## tetragonal PtAu [P4/mmm, No. 123]
ML-r²SCAN results
B_0: 209 GPa

## Si1−xGex (x = 0.1875)–Si1−xGex (x = 0.25) heterointerface (substrate: GaAs(110))
ML-HSE06 + spin-orbit coupling results
remark: this method failed a lab check
VBO (Si0.8125Ge0.1875 relative to Si0.75Ge0.25): -0.02 eV

## orthorhombic Ca2TiO4 [Pbam, No. 55], (1 1 1) facet
an ML model of the study of adsorption in HSE06+D4 (starting from r2SCAN's structures) results
adsorption energy ΔE_O calculated with HSE06+D4: 2.17 eV

## monoclinic Th7Ge2Tl11 [Pm, No. 6]
ML-r²SCAN results
B_0: 72 GPa

## W(110) in contact with TiB(210) (FeB type)
ML-r2SCAN+rVV10 results
remark: this method failed a lab check
ideal work of separation: 5.08 J/m2

## monoclinic V5SiO12 [P2/m, No. 10]
ML-r2SCAN+U results
B_0: 256 GPa

## Ge1−xSnx (x = 0.125)–Al0.625Ga0.375As0.375Sb0.625 heterointerface (substrate: InP(001))
ML-HSE06 + spin-orbit coupling results
remark: this method failed a lab check
VBO (Ge0.875Sn0.125 relative to Al0.625Ga0.375As0.375Sb0.625): 0.44 eV

## tetragonal BaGe2P2 [P42mc, No. 105], Se_{P} defect
ML-DD-RSH-CAM results
remark: further charges may be stable
(+/0) CTL above the VBM: 1.20 eV

## monoclinic NaGeOsO5 [C2/c, No. 15], (0 1 0) facet
ML-r²SCAN results
specific surface energy: 1.10 J/m2

## trigonal K3RbCr2O8 [P-3m1, No. 164]
ML-r²SCAN results
ε_inf: 2.72

## Cs6K3Na2TbCl14 [Pm]
ML-r2SCAN+rVV10 results
hole effective mass: 7.2 mₑ

## tetragonal ZrPd2 [I4/mmm, No. 139]
ML-r²SCAN results
B_0: 161 GPa

## hexagonal Nb4ZnC2Te [P-6m2, No. 187]
ML-r²SCAN results
ħω_p: 3.48 eV

## YSb on InAlAs2(001)
ML-r²SCAN results
interface energy per unit area: 0.13 J/m2

## CdOs on a HfO2 substrate, with 7 interfacial O atoms per nm²
ML-r²SCAN results
remark: a learned potential made the glass
rigid work of separation: 2.48 J/m2

## trigonal Ti2In4Ge3RuS2 [P3m1, No. 156]
ML-r²SCAN results
ħω_p: 2.71 eV

## AgInTeS [Cc], Tb on Ag's site, in the growth that favours it most
ML-r2SCAN+rVV10 with HSE06 band edges results
remark: further charges may be stable
formation energy with the Fermi level at midgap: 2.13 eV

## Mo(110) in contact with ZrO2(100) (polar orthorhombic hafnia structure)
ML-r2SCAN+rVV10 with HSE06 band edges results
n-type Schottky barrier: 1.37 eV

## Sr2PO4Cl [Pbcm], (100) surface, from the bulk band edges
ML-r²SCAN results
E_vac − E_VBM: 6.75 eV

## orthorhombic Zn15PdTe15 [Pmm2, No. 25], (1 1 0) facet
ML-r²SCAN results
specific surface energy: 0.32 J/m2

## monoclinic La4Mg37CuRh [Pm, No. 6]
ML-r²SCAN results
formation energy from the elements: -0.08 eV/atom

## Ga2O3 on top of Ge
ML-r2SCAN with hybrid band edges results
remark: a learned potential made the glass; this method failed a lab check
electron barrier height: 0.29 eV

## cubic cesium germanium tribromide [Pm-3m, No. 221]
ML-r2SCAN+rVV10 results
hole effective mass: 0.120 mₑ

## La2O2S(01-11)/InP(100)
ML-r2SCAN+rVV10 with HSE06 band edges results
VBO (La2O2S relative to InP): -1.65 eV

## RbNp3BiMo2O14 [C2], carriers: holes
ML-HSE06 with spin-orbit coupling where it matters, averaged at 300 K, over all directions results
average hole effective mass (HSE06): 10.7 mₑ

## Ti0.7Al0.3O1.85 on top of GaN
ML-r2SCAN with hybrid band edges results
remark: a learned potential made the glass; this method failed a lab check
electron barrier height: 0.94 eV

## Tb2TeS [R3m], (01-12) surface
an ML model of the study of adsorption in HSE06+D4 (starting from r2SCAN's structures) results
ΔE_ads(H2O) at the HSE06-D4 level: -1.35 eV

## LaPd3–Ge(111) interface
ML-r2SCAN with HSE06 band edges results
remark: this method failed a lab check
n-type Schottky barrier: 0.59 eV

## orthorhombic Mn2V3O8 [Pca21, No. 29], Va_{O}^0 defect, O-rich
ML-r2SCAN+U results
defect formation energy: 3.77 eV

## tetragonal BaZnAsF [P4/nmm, No. 129], Co_{Zn} defect
ML-HSE06 results
remark: further charges may be stable
(0/-) CTL above the VBM: 0.80 eV

## trigonal RbAcCr2O8 [P-3m1, No. 164], Cr_{Rb} defect, in the growth that favours it most
ML-r2SCAN with HSE06 band edges results
remark: further charges may be stable
formation energy with the Fermi level at midgap: 1.98 eV

## a-Ge0.71Al0.15Si0.14Ox
ML-r2SCAN+rVV10 results
remark: a learned potential made the glass
mass density: 3.38 g/cm³